Estimates only: a machine-learned model predicted what each named method would give, and no value below is a calculation or measurement. Some random noise has been added.

The surrogate HSE number for the total cluster binding energy of the Se3BeV complex in diamond cubic Si (remark: all defects neutral) is 10.03 eV.
According to surrogate HSE, the total association energy (energy released when the vacancy and all dopants come together, all species neutral) for a vacancy decorated with two B and one Bi on adjacent substitutional sites in diamond cubic elemental silicon equals about 3.5 eV.
For the Fe_{i}-Cu_{Si} complex in zinc-blende SiGe (an ordered alloy), the binding energy of the complex (positive means attraction) for neutral defects expected from surrogate HSE is 2.0 eV.
The predicted neutral-interstitial binding energy for one F atom in an interstitial position added to a cluster of four Al substituted next to a vacancy in diamond-cubic Ge (Fd-3m), using surrogate HSE, is 2.83 eV.
For the complex formed when a single Hf interstitial joins the dopant-decorated vacancy Sn2V in Si, the incremental binding energy (separate cluster and interstitial minus the combined complex, all neutral) expected from surrogate HSE is about 2.31 eV.
In the surrogate HSE description of the Nb_Ge–Ba_Ge complex in diamond-cubic Ge (Fd-3m, cubic), the pairing energy (positive = bound) for neutral pair from neutral constituents is about 2.6 eV.
Note on an extra Li atom between lattice sites held at the vacancy-dopant cluster P3V in diamond cubic Si (Fd-3m) (remark: all defects neutral): incremental interstitial binding energy with surrogate HSE is 2.3 eV.
The surrogate HSE prediction for the complex binding energy (neutral defects, > 0 is attractive) of vanadium on the Ge site adjacent to an O interstitial in zinc-blende SiGe (modeled as an ordered alloy) is 2.2 eV.
Note on a lithium–sulfur defect pair (Li(Si)–S(i)) in zinc-blende Si0.5Ge0.5 (modeled as an ordered alloy): pair binding energy (energy released on pairing) for neutral pair from neutral constituents with surrogate HSE is 2.2 eV.
For the Ba(Si)–Pd(i) complex in zincblende SiGe (ordered alloy phase), the binding energy (positive if they attract) (between neutral defects) at the surrogate HSE level of theory is about 2.27 eV.
For La on Ge's site next to interstitial S in zinc-blende SiGe (F-43m, an ordered alloy), we find the surrogate HSE pair binding energy (neutral defects, energy released on pairing) to be about 2.2 eV.
Note on Re$_{Si}$-Ag$_{i}$ in diamond cubic Si: binding energy (positive if they attract) (between neutral defects) with surrogate HSE is 2.69 eV.
If surrogate HSE is used for the Mn-W pair (Mn_Si–W_i) in zinc-blende Si0.5Ge0.5 (F-43m, an ordered alloy), the resulting binding energy (positive if they attract) (between neutral defects) is about 2.5 eV.
Applied to a vacancy of Si next to S on Ge's site in zinc-blende SiGe (F-43m, an ordered alloy), surrogate HSE gives the pairing energy for neutral pair from neutral constituents (> 0 is attractive) as 3.0 eV.
